| Compound | Symmetry | Case | Method | Electron work function [eV] |
|---|---|---|---|---|
| Ir₂SnSi₂(102) surface | I4/mmm | - | ML-r²SCAN+rVV10 | 4.70 |
| Hf₂NiSi₂(201̄) surface | C2/m | - | ML-r²SCAN | 3.68 |
| MnFe₂Y₃(310) surface | C2/m | - | ML-r²SCAN | 3.14 |
| Ce₆Cr₆Fe₂BC₉(010) surface | C2/m | - | ML-r²SCAN | 2.95 |
| Ga₃Ti₃O₁₁(100) surface | Pn3̄ | - | ML-r²SCAN | 6.86 |
| Sc₂TiGa₅B₂(311) surface | P4/mbm | - | ML-r²SCAN | 4.13 |
| Lu₁₄TaTi₂₁Os₇W₇(102) surface | I4̄2m | - | ML-r²SCAN | 3.44 |
| AgMn2S4 | P2/m | (101) surface | ML-r²SCAN | 5.51 |
| BaGa₂Si₂(103) surface | I4/mmm | - | ML-r²SCAN | 3.56 |
| TbB₄(101̄3) surface | P6₃/mmc | - | ML-r²SCAN | 3.68 |
| W6Pd2Ge | R-3m | (22-43) surface | ML-r²SCAN | 4.51 |
| Ti₅Fe₂C₅Sb(100) surface | P4/mmm | - | ML-r²SCAN | 4.12 |